Estimated by a model fitted to DFT

ML-estimated HSE06 gives the first-neighbour pair formed by a single Be atom replacing Al and one C atom in place of a host Al atom in α-Al2O3 (remark: shallow levels aren't counted) a ε(+3/+2) − E_V of 0.04 eV. surrogate HSE06 predicts that Hf-site Mo paired with vanadium in an interstitial position in monoclinic HfO2 (remark: shallow levels aren't counted) has a (1−/2−) level relative to the valence band maximum of 5.07 eV.